Neural-network predictions for real and hypothetical materials (not simulated directly):

When Al2 Cu2 Ga1 In4 Y8 (space group #156) is calculated with ML-r2SCAN meta-GGA, the L* is 78.6.
We ran ML-r2SCAN shifted to the HSE06 gap on F12 Na6 O5 Ti1 U2 (space group #76) and found that its birefringence at 589 nm is 0.097.
When Ba2 Mg1 N1 Y1 (space group #123) is calculated with ML-r2SCAN+rVV10, the elastic stiffness constant C<sub>44</sub> is 19.8 GPa.
When La2MgCuPd3Ru (space group P-4m2) is calculated with ML-r2SCAN meta-GGA, the L* is 78.3.
When Pt<sub>3</sub>Sn(111) on top of scandium disilicate (111) is calculated with ML-r2SCAN+rVV10, the interfacial distance is 2.20 Å.
We ran ML-r2SCAN+rVV10 on Se2O (space group P21) and found that its Poisson ratio (ν) is 0.263.
We ran ML-r2SCAN meta-GGA on Ga3 Ni1 Pd2 (space group #139) and found that its degree of spin polarization of the current is 19 %.
We ran ML-r2SCAN+rVV10 on orthorhombic gadolinium scandate (001)/rhombohedral alumina(11-23) and found that its dipole potential step across the interface is -0.45 eV.
We ran ML-r2SCAN meta-GGA on Ir1 Ni2 V1 (space group #119) and found that its Debye characteristic temperature is 449 K.
When Ag1 Ba6 Bi9 La4 Pd15 (space group #164) is calculated with ML-r2SCAN meta-GGA, the unscreened intraband plasma energy is 2.56 eV.
When In2 Mg1 Pd2 (space group #164) is calculated with ML-r2SCAN meta-GGA, the real permittivity ε′ at 633 nm is -0.4.
When Sc6Ga5Fe2Ag3Te15Se5 (space group Cmc21) is calculated with ML-r2SCAN+rVV10 shifted to the HSE06 gap, the η<sub>max</sub> of an ideal 0.5 μm thick solar cell (direct transitions only) is 22.4 %.